A fitted model's guesses for real and hypothetical materials (not simulated directly):

When LaCrN3 (space group Pmc21) is calculated with ML-r2SCAN shifted to the HSE06 gap, the long-wavelength birefringence is 0.33.
We ran ML-r2SCAN shifted to the HSE06 gap on monoclinic Ca1 Ge1 O5 Sn1 (space group C2/c) and found that its long-wavelength birefringence is 0.036.
We ran ML-r2SCAN shifted to the HSE06 gap on tetragonal Al1 Li1 O11 Si2 Ta2 (space group P42nm) and found that its long-wavelength birefringence is 0.060.
We ran ML-r2SCAN+rVV10 shifted to the HSE06 gap on C11H21NO7 (space group P21) and found that its long-wavelength birefringence is 0.044.